Ti2Pd/InGaAs2(001) interface | ML-r2SCAN with HSE06 band edges (remark: this method failed a lab check) | n-type barrier height -0.16 eV
RuSiTe (I4mm) | ML-PBEsol + SOC | ρ(300 K) 39.4 uOhm cm
Cu2AgIr6O12 (I4/mmm) | ML-DFT-r2SCAN | shear modulus 57 GPa
Ge2SSe3 (Pm) | ML-r2SCAN+rVV10 | effective mass of a hole (m*_h) 0.82 m_0
TiSnO3 (P2_1/m), Ti-site Nb (Nb(Ti)) | ML-DD-RSH-CAM (remark: further charges may be stable) | (0/−) thermodynamic transition level above the valence band edge 3.17 eV
glassy SiLaBWOx (Si:La:B:W = 47:19:17:17) | ML-DFT-r2SCAN (remark: a learned potential made the glass) | static dielectric constant 7.7
BaBiO3(001) [C2/m] with a CaCl2(010) [Pnnm] overlayer | ML-r2SCAN+rVV10 (remark: this method failed a lab check) | work per unit area to separate the interface into two free surfaces 0.73 J m-2
Ca4ZrN4 (P-1), temperature: 300 | ML-DFT-r2SCAN | Tr(κ_L)/3 of the isotopically pure material at room temperature (BTE, r2SCAN functional) 5.7 W/m-K
Mg5RuO6 (P-3m1) | ML-DFT-r2SCAN | B_0 178 GPa
C (P6_3/mmc), isolated Sc solute atom | ML-r2SCAN+rVV10 | dissolution energy from the elemental solute 5.05 eV
Ra3CoNb2O9 (P-3m1), calculated at 300 K | ML-r2SCAN+U | isotopically pure lattice thermal conductivity 4.4 W/m-K
interface of In0.1875Ga0.8125As0.1875Sb0.8125 with In0.5625Al0.4375As on Al0.875Ga0.125Sb(001) | ML-HSE06 + SOC (remark: this method failed a lab check) | conduction band lineup (second layer measured from the first layer) -0.05 eV
glassy Zr-Hf-O-N (cation ratio Zr:Hf = 89:11, N/(N+O) = 0.25) | ML-r2SCAN with HSE06's shift (remark: a learned potential made the glass; this method failed a lab check) | predicted optical band gap E_g from the Tauc plot 3.49 eV
amorphous Si0.6Ho0.4O1.31N0.33 on monolayer MoS2 | ML-r2SCAN with hybrid band edges (remark: a learned potential made the glass; this method failed a lab check; 4f levels left out) | conduction band offset (insulator relative to the semiconductor) 2.72 eV
BaB2Se6(001) [Cmce]/HgCdTe2(100) [P-4m2] [zincblende (110)] junction | ML-r2SCAN+rVV10 with HSE06 band edges | valence band lineup (film measured from the substrate) -0.81 eV
Cs2Ga2Sb2O7 (P-3m1) | ML-DFT-r2SCAN | ε_inf 3.15
WB2/InGaAs2(110) interface | ML-r2SCAN with HSE06 band edges (remark: this method failed a lab check) | n-type barrier height -0.26 eV
CsNdCdTe3 (Cmcm) | ML-GW (G0W0@r2SCAN) (remark: 4f levels left out) | predicted band gap E_g 2.74 eV
SnC2O4 (Pmna), (001) surface, from the bulk band edges | ML-DFT-r2SCAN | ionization energy 6.39 eV
largely disordered Zr3Ca/Al2O3, with 2 O/nm² at the interface | ML-DFT-r2SCAN (remark: a learned potential made the glass; this method failed a lab check) | effective work function (EWF) 3.34 eV
NaPuSnSe3 (P2_1/m) | ML-r2SCAN+rVV10 | electron effective mass m* 12.6 m_0
Si0.125Ge0.875/Si0.59375Ge0.40625 on Si0.375Ge0.625(001) | ML-HSE06 + SOC (remark: this method failed a lab check) | conduction band lineup (second layer measured from the first layer) -0.37 eV
Ca2GaTaO6 (P2_1/m), Ga-site P (P(Ga)) | an ML model of the study of a defect (r2SCAN, against HSE06's band edges, with one trapped carrier's self-interaction removed) (remark: further charges may be stable) | defect formation enthalpy at mid-gap E_F under the growth conditions most favourable to the defect -0.23 eV
glassy tantalum lead oxide (Pb/(Ta+Pb) = 0.05) | ML-DFT-r2SCAN (remark: a learned potential made the glass) | static dielectric constant 19.6
Zr5In4Ga (P-3m1) | ML-DFT-r2SCAN | predicted band gap E_g 0.00 eV
Ba2Nb4Te3O18 (C2/c) | ML-DFT-r2SCAN | predicted band gap E_g 3.26 eV
glassy hafnium germanium oxide (Hf0.8Ge0.2O2) | ML-r2SCAN+rVV10 (remark: a learned potential made the glass) | mass density 8.42 g cm⁻³
glassy InZnMgOx (In:Zn:Mg = 67:26:7) | ML-DFT-r2SCAN (remark: a learned potential made the glass) | static dielectric constant 15.0
Rb3KBa2Cu2 (P6mm) | ML-DFT-r2SCAN | shear modulus 3.63 GPa
NiPb (P2_13) | ML-DFT-r2SCAN | predicted band gap E_g 0.00 eV
SrHfMoO6 (P-31c), O vacancy (V(O)) diffusion, ion charge: -2, path: the easiest | ML-r2SCAN on a learned potential's paths | migration barrier 1.02 eV
Gd2CdO4 (P-3m1), (01-11) surface | ML-DFT-r2SCAN | ionization energy 5.43 eV